Surrogate-model predictions

Calculations on Cm AlGa3N4(010) [wurtzite (11-20)] on P63/mmc K3P(10-10) with ML-estimated r2SCAN+rVV10 yield an ideal work of separation of 0.77 J/m². With ML-estimated r2SCAN+rVV10, we obtain for Sc2Si2O7 (110) (C2/m) covered by ZrRu (110) (Pm-3m) (remark: this method failed a lab check: work of separation) an ideal work of separation of 1.43 J/m². With ML-estimated r2SCAN+rVV10, we obtain for NdOBr (001) (P4/nmm) covered by K2MgH4 (001) (I4/mmm) an ideal work of separation of 0.21 J/m². With ML-estimated r2SCAN+rVV10, we obtain for Au (001) on a TiSi2 (001) (C49 structure) substrate (remark: this method has passed no lab check, and failed one on pairs that react) an ideal work of separation of 2.69 J/m². With ML-estimated r2SCAN+rVV10, we obtain for TaN (10-10) (P-62m) covered by NbN (10-11) (P-6m2) an ideal work of separation of 4.37 J/m². With ML-estimated r2SCAN+rVV10, we obtain for SrZnF4 (101) (I4_1/a) covered by Ba3SiO5 (001) (I4/mcm) an ideal work of separation of 1.16 J/m². With ML-estimated r2SCAN+rVV10, we obtain for Ag2SO4 (011) (Fddd) covered by Ag (110) (Fm-3m) (remark: this method failed a lab check: work of separation) an ideal work of separation of 1.42 J/m². Calculations on P4/nmm LaOBr(001) on Fd-3m Si(110) with ML-estimated r2SCAN+rVV10 yield an ideal work of separation of 0.24 J/m². With ML-estimated r2SCAN+rVV10, we obtain for Dy (0001) (P6_3/mmc) covered by YPt2 (111) (Fd-3m) an ideal work of separation of 3.52 J/m². With ML-estimated r2SCAN+rVV10, we obtain for NiSi2 (111) (Fm-3m) covered by Ta2Ni (101) (I4/mcm) an ideal work of separation of 4.16 J/m². With ML-estimated r2SCAN+rVV10, we obtain for Fm-3m BaF2(110) on P21/c Ba2TiO4(10-1) an ideal work of separation of 0.83 J/m². Calculations on Ru5Si3 (100) (Pbam) covered by CoGa (110) (Pm-3m) with ML-estimated r2SCAN+rVV10 yield an ideal work of separation of 3.66 J/m². With ML-estimated r2SCAN+rVV10, we obtain for Ca3WO6 (010) (P2_1/c) covered by ThTe (110) (Pm-3m) (remark: this method failed a lab check: work of separation) an ideal work of separation of 1.9 J/m². Calculations on AlAs (100) (F-43m) covered by ThN (100) (Fm-3m) with ML-estimated r2SCAN+rVV10 (remark: this method failed a lab check: work of separation) yield an ideal work of separation of 1.86 J/m². With ML-estimated r2SCAN+rVV10, we obtain for P-421c Pd4Se(110) on I4/mmm Ba3In2O6(001) (remark: this method failed a lab check: work of separation) an ideal work of separation of 1.46 J/m². Calculations on Zn2V2O7 (110) (C2/m) covered by Te (10-10) (P3_121) with ML-estimated r2SCAN+rVV10 yield an ideal work of separation of 0.27 J/m². With ML-estimated r2SCAN+rVV10, we obtain for CuAu3 (110) (Pm-3m) covered by Nb2Se3 (10-1) (P2_1/m) an ideal work of separation of 1.11 J/m². With ML-estimated r2SCAN+rVV10, we obtain for R-3m CuInO2(11-20) on R-3m B(01-12) an ideal work of separation of 3.11 J/m². With ML-estimated r2SCAN+rVV10, we obtain for P63/mmc Ru(10-11) on I4/mcm Pt3Ge(101) an ideal work of separation of 4.54 J/m². Calculations on SrSb2O6 (10-11) (P-31m) covered by Ni2Si (001) (Pnma) with ML-estimated r2SCAN+rVV10 (remark: this method failed a lab check: work of separation) yield an ideal work of separation of 2.32 J/m². With ML-estimated r2SCAN+rVV10, we obtain for Pm-3m YZn(100) on Pbcn Mo2C(101) an ideal work of separation of 3.83 J/m². Calculations on Cr (110) (Im-3m) covered by YSi2 (10-11) (P6/mmm) with ML-estimated r2SCAN+rVV10 yield an ideal work of separation of 3.05 J/m². With ML-estimated r2SCAN+rVV10, we obtain for NdMg2 (100) (Fd-3m) covered by Mg (10-10) (P6_3/mmc) an ideal work of separation of 1.56 J/m². Calculations on V (110) (Im-3m) covered by SrGa4 (101) (I4/mmm) with ML-estimated r2SCAN+rVV10 yield an ideal work of separation of 3.21 J/m².